Properties predicted by machine learning for real and hypothetical materials (not simulated directly)

We ran ML-DFT (r2SCAN) on Na3H5Se4O16 (space group P-1) and found that its mh* is 22.2 mₑ.

We ran ML-DFT (r2SCAN) on Ge2Nb2O7 (space group Cmc21) and found that its mh* is 2.34 mₑ.

When CsNaPuSe3 (space group Cmcm) is calculated with ML-r2SCAN+rVV10, the mh* is 2.07 mₑ.

When C13H10Cl2FNO (space group P-1) is calculated with ML-r2SCAN+rVV10, the mh* is 8.8 mₑ.

We ran ML-r2SCAN+rVV10 on BaLaCuS3 (space group Cmcm) and found that its mh* is 1.71 mₑ.

When ZrSnTeO3 (space group Fm-3m) is calculated with ML-DFT (r2SCAN), the mh* is 0.57 mₑ.

When Ba2Zr3O8 (space group C2/m) is calculated with ML-DFT (r2SCAN), the mh* is 3.15 mₑ.

We ran ML-r2SCAN+rVV10 on BaGeAs2 (space group I-42d) and found that its mh* is 0.293 mₑ.

When Mg5Ti2N6 (space group C2/c) is calculated with ML-DFT (r2SCAN), the mh* is 0.99 mₑ.

When Ca2CuF6 (space group P42/mnm) is calculated with ML-DFT (r2SCAN), the mh* is 27.5 mₑ.

We ran ML-r2SCAN+rVV10 on Cs2SrCaCl6 (space group Fm-3m) and found that its mh* is 2.62 mₑ.

When C12H17Br3O3 (space group P-1) is calculated with ML-r2SCAN+rVV10, the mh* is 9.2 mₑ.